Machine-learning estimates for known or invented materials (not calculations):

amorphous Ge20As20Ga5S49Se6 / an ML model of a learned potential / density: 3.29 g/cm³
a-Si$_{12}$Sb$_{12}$Te$_{55}$Se$_{21}$ (at.%) / an ML model of a learned potential / density: 4.98 g/cm³
a-Ga$_5$Sb$_4$Te$_{34}$Se$_{57}$ (at.%) / an ML model of a learned potential / density: 4.96 g/cm³
amorphous Ge61Y28La11 oxide / an ML model of a learned potential / density: 4.43 g/cm³
amorphous Ga64Ge11Te22S3 / an ML model of a learned potential / density: 4.96 g/cm³
a-(MgO)$_{0.621}$(Y$_2$O$_3$)$_{0.255}$(Sc$_2$O$_3$)$_{0.124}$ / an ML model of a learned potential / density: 4.10 g/cm³
a-(SiO$_2$)$_{0.71}$(Al$_2$O$_3$)$_{0.148}$(Y$_2$O$_3$)$_{0.142}$ / an ML model of a learned potential / density: 3.01 g/cm³
a-(SiO$_2$)$_{0.675}$(La$_2$O$_3$)$_{0.258}$(Y$_2$O$_3$)$_{0.066}$ / an ML model of a learned potential / density: 4.36 g/cm³
a-(SiO$_2$)$_{0.684}$(Ta$_2$O$_5$)$_{0.316}$ / an ML model of a learned potential / density: 4.42 g/cm³
a-Ge$_{26}$Sb$_{13}$Se$_{61}$ (at.%) / an ML model of a learned potential / density: 4.54 g/cm³
a-Ge$_{19}$Si$_5$As$_8$Te$_{68}$ (at.%) / an ML model of a learned potential / density: 5.16 g/cm³
a-As$_{63}$Te$_{37}$ (at.%) / an ML model of a learned potential / density: 5.17 g/cm³
a-(SiO$_2$)$_{0.824}$(Sc$_2$O$_3$)$_{0.112}$(La$_2$O$_3$)$_{0.065}$ / an ML model of a learned potential / density: 2.93 g/cm³
a-(La$_2$O$_3$)$_{0.307}$(SiO$_2$)$_{0.54}$(Al$_2$O$_3$)$_{0.153}$ / an ML model of a learned potential / density: 4.33 g/cm³
a-GaO$_{1.39}$N$_{0.07}$ / an ML model of a learned potential / density: 4.29 g/cm³
a-Ga$_{0.87}$Sc$_{0.13}$O$_{1.25}$N$_{0.17}$ / an ML model of a learned potential / density: 4.28 g/cm³
amorphous Sb96Ti4 oxynitride with 27% N / an ML model of a learned potential / density: 5.09 g/cm³
a-Sb$_{28}$Te$_{15}$Se$_{57}$ (at.%) / an ML model of a learned potential / density: 5.20 g/cm³
a-Si$_{17}$As$_{49}$Se$_{34}$ (at.%) / an ML model of a learned potential / density: 3.81 g/cm³
a-Si$_{0.82}$Ta$_{0.18}$O$_{1.57}$N$_{0.35}$ / an ML model of a learned potential / density: 3.35 g/cm³
a-(SiO$_2$)$_{0.681}$(MgO)$_{0.22}$(Y$_2$O$_3$)$_{0.099}$ / an ML model of a learned potential / density: 2.94 g/cm³
a-(SiO$_2$)$_{0.571}$(SrO)$_{0.317}$(Ta$_2$O$_5$)$_{0.058}$(TiO$_2$)$_{0.053}$ / an ML model of a learned potential / density: 3.69 g/cm³
a-Si$_7$Te$_{51}$Se$_8$S$_{34}$ (at.%) / an ML model of a learned potential / density: 4.37 g/cm³
amorphous Si71Sc29 oxynitride with 26% N / an ML model of a learned potential / density: 2.85 g/cm³